Machine-learning estimates, not calculations

Within ML-predicted r²SCAN, vanadium interstitial migration in ZnTe (+2 charge state) is found to have a migration barrier of 1.25 eV.
Mo migration by the interstitial mechanism in GeO2 (P42/mnm) (rutile, charge 0) was studied in ML-estimated r²SCAN, where its migration barrier equals 1.46 eV.
Within ML-estimated HSE06, vanadium migration by the interstitial mechanism in WSe2 (P63/mmc) (bulk 2H, charge +2) is found to have a migration barrier of 1.47 eV.
Within ML-predicted r²SCAN, carbon interstitial migration in BeO (P6$_{3}$mc) (wurtzite, +4 charge state) is found to have a migration barrier of 2.5 eV.